Neural-network predictions (not simulated directly):

crystal, symmetry, case, functional, remark, result
tetragonal LaU3, I4/mcm, -, ML-DFT-r2SCAN, -, lowest principal unscreened plasma frequency 3.20 eV
cubic Cr4MnMgSe8, F-43m, -, ML-r²SCAN and HSE06, -, square of the maximum thickness-mode electromechanical coupling factor 0.05 %
rhombohedral Ni7Ca2TeAs4O22, R-3, at 300 K, ML-r²SCAN+U, -, C_V 2.73 MJ/(m³ K)
Y2Zn5Si, Cmcm, -, ML-DFT-r2SCAN, -, ρ_0λ product 22.7 ×10⁻¹⁶ Ω m²
orthorhombic AlAg2GeAuF10, Pmn21, -, ML-r²SCAN+rVV10, -, atomisation energy per atom 4.04 eV/atom
tetragonal Hf2CuSr2O7, P-421m, -, ML-DFT-r2SCAN, -, "estimated direct band gap deformation potential ∂E_g,dir/∂ln V 0.26 eV"
amorphous Si62Ti20Ni18 oxide, -, -, ML-r²SCAN+rVV10, a learned potential made the glass, mean cation coordination number 4.22
Sr3Pd3Al, C2/m, -, ML-DFT-r2SCAN, -, maximum Drude plasma frequency 3.32 eV